These calculated values have been blurred a little, so none is exact

We ran approximate HSE06 on the Ge_Zr-Ti_Zr pair in monoclinic ZrO2 (remark: the host may rearrange around Ge_Zr–Ti_Zr(+2)) and found that its +2/+1 ionization level above the VBM is 0.16 eV.
When a single Al atom replacing Ge immediately neighbouring substitutional Al on the Ge site in rutile GeO2 (space group P42/mnm) is calculated with approximate HSE06, the transition level for -1/-2 relative to the VBM is 1.21 eV.
When the first-neighbour pair formed by the Cu interstitial and the Zr_Hf substitutional defect in monoclinic HfO2 (space group P21/c) is calculated with approximate HSE06, the position of the +3/+2 level above the VBM is 0.49 eV.
We ran approximate HSE06 on the C-on-O substitution with a single Mg atom replacing Si as its nearest neighbour in alpha-quartz SiO2 (space group P3221) (remark: C_O–Mg_Si(+2) has rearranged away from the named sites; C_O–Mg_Si(+2) may not be converged; C_O–Mg_Si(+1) may not be converged) and found that its thermodynamic +2/+1 level above the valence band is 3.03 eV.
We ran approximate HSE06 on P substituting for Si immediately neighbouring O occupying one N site in β-Si3N4 (space group P63/m) and found that its ε(+2/0) above the valence band maximum is 1.27 eV.
We ran approximate HSE06 on the nearest-neighbour configuration of the F-on-O substitution and the F_O substitutional defect in wurtzite BeO and found that its +2/0 thermodynamic level (from VBM) is 6.77 eV.
We ran approximate HSE06 on the Si_Zn-H_i complex in wurtzite ZnO and found that its +3/+1 thermodynamic level (from VBM) is 2.24 eV.
When one Ca atom in place of a host Y atom and Si at a site normally held by Y side by side in bixbyite Y2O3 is calculated with approximate HSE06, the location of ε(0/-2) above the valence band edge is 5.41 eV.
When the Al vacancy and Ge at a site normally held by Al side by side in α-Al2O3 is calculated with approximate HSE06 (remark: Ge_Al–v_Al(-4) may not be converged; Ge_Al–v_Al can rearrange into a lower defect), the transition level for -2/-4 relative to the VBM is 6.61 eV.
When the oxygen vacancy paired with the oxygen vacancy in HfZrO4 (space group Pc) (an ordered alloy) is calculated with approximate HSE06, the +4/+2 thermodynamic level (from VBM) is 3.99 eV.
When a vacancy left by a missing As atom as a nearest neighbour of the Te_As substitutional defect in In0.5Ga0.5As, with In and Ga in alternate (001) planes (the real alloy is mostly random) is calculated with approximate HSE06, the (+2/0) level measured from the valence band maximum is -0.08 eV.
We ran approximate HSE06 on O substituting for F next to the F vacancy in CaF2 (space group Fm-3m) and found that its ε(0/-1) − E_V is 8.17 eV.
When Te on the As site beside Si replacing a Ga atom in zinc-blende GaAs is calculated with approximate HSE06, the +2/0 thermodynamic level (from VBM) is 1.76 eV.
When a nearest-neighbor pair of a Zr_Al substitution and a Be_Al substitution in wurtzite AlN (space group P63mc) is calculated with approximate HSE06, the transition level above valence band (+1/0) is 0.32 eV.
When the Mg-on-Ti substitution adjacent to an empty Sr lattice site in tetragonal SrTiO3 is calculated with approximate HSE06 (remark: sensitive to the host's soft mode; the perfect host can distort, which the reference lacks; the host may rearrange around Mg_Ti–v_Sr(0); Mg_Ti–v_Sr(-4) may not be converged), the 0/-4 charge-state transition energy above the VBM is 0.89 eV.
We ran approximate HSE06 on the Zn_In substitutional defect with a single Zn atom replacing In as its nearest neighbour in bixbyite In2O3 (space group Ia-3) and found that its position of the 0/-2 level above the VBM is 1.57 eV.
We ran approximate HSE06 on the F_O-Ti_Hf pair in hafnon, HfSiO4 and found that its thermodynamic -1/-3 level above the valence band is 6.25 eV.
When a complex of substitutional F on the O sublattice and N in place of one O atom in rutile SnO2 (space group P42/mnm) is calculated with approximate HSE06 (remark: F_O–N_O(+6) can rearrange into a lower defect; F_O–N_O(+6) may not be converged; F_O–N_O(+5) may not be converged; the host may rearrange around F_O–N_O(+5); the host may rearrange around F_O–N_O(+6)), the energy of the +6/+5 transition above the valence band top is 0.32 eV.
We ran approximate HSE06 on the Fe_Ga-Sc_Ga pair in wurtzite GaN (space group P63mc) and found that its thermodynamic charge transition level (0/-1) from the valence band is 2.28 eV.
When the nearest-neighbour pair of a vacancy on the S sublattice and a vacancy on the S sublattice in bulk 2H-MoS2 is calculated with approximate HSE06, the thermodynamic 0/-1 level above the valence band is 0.7 eV.
When the P_Si-V_O complex in zircon, ZrSiO4 is calculated with approximate HSE06, the ε(+3/+1) − E_V is 2.74 eV.
When a complex of Al substituting for Ga and a C atom occupying an O site in β-Ga2O3 is calculated with approximate HSE06 (remark: Al_Ga–C_O(+4) has rearranged away from the named sites; Al_Ga–C_O(+2) has rearranged away from the named sites; the host may rearrange around Al_Ga–C_O(+2)), the position of the +4/+2 level above the VBM is 2.68 eV.
We ran approximate HSE06 on silicon on the boron site next to a V_B vacancy in cubic BAs and found that its position of the +1/0 level above the VBM is 0.36 eV.
We ran approximate HSE06 on a Ga_Ti substitution in rutile TiO2 (space group P42/mnm) (remark: sensitive to the host's soft mode) and found that its ε(0/-1) above the valence band maximum is 0.21 eV.